Surrogate-model predictions

{"compound": "MgCu2(110)/lanthanum monosulfide (100) stack", "method": "estimated r2SCAN+rVV10", "ideal work of separation (W_sep) [J m-2]": 1.72}